At the ML-r²SCAN+U level, monoclinic Ni3SrGeO6 (#8) shows a site magnetic moment (max.) of 1.70 Bohr magnetons. According to ML-r²SCAN, rhombohedral GaNiMg2O6 (#146) has a site magnetic moment (max.) of 0.80 Bohr magnetons.